Estimated by a model fitted to DFT

At the ML-predicted r2SCAN level, interstitially diffusing W, q = +2 in 3C-SiC shows a migration barrier of 1.99 eV.